{"compound": "FrPbIBr2", "space_group": "P4/mbm", "method": "ML-r²SCAN shifted to the HSE06 gap + spin-orbit coupling", "static refractive index n(0)": 2.27}
{"compound": "C10H12F6CoN4O6S2", "space_group": "P-1", "method": "ML-r²SCAN+rVV10 shifted to the HSE06 gap", "static refractive index n(0)": 1.595}
{"compound": "Pb2MnO2Cl2", "space_group": "C2/m", "method": "ML-r²SCAN+rVV10 shifted to the HSE06 gap", "static refractive index n(0)": 2.17}
{"compound": "BiTaO4 (bismuth tantalum oxide)", "space_group": "P21/c", "method": "ML-r²SCAN shifted to the HSE06 gap", "static refractive index n(0)": 2.33}
{"compound": "Bi2MnSe4 (bismuth manganese selenide)", "space_group": "P43212", "method": "ML-r²SCAN shifted to the HSE06 gap", "static refractive index n(0)": 3.53}
{"compound": "Re4Mo2Se4S2O39", "space_group": "Cm", "method": "ML-r²SCAN+rVV10 shifted to the HSE06 gap", "static refractive index n(0)": 1.99}
{"compound": "LiGdSiO4", "space_group": "Pnma", "method": "ML-r²SCAN shifted to the HSE06 gap", "static refractive index n(0)": 1.72}
{"compound": "Ba(AlH4)2", "space_group": "P42/m", "method": "ML-r²SCAN shifted to the HSE06 gap", "static refractive index n(0)": 1.79}